Compound	Symmetry	Functional	Predicted bandgap energy [eV]
Ge1 K4 Si1 Zn2	Amm2, no. 38	ML-hybrid DFT (HSE06)	0.76
Ca3ZnSe4	Pmn21	ML-G0W0 with spin-orbit coupling	3.97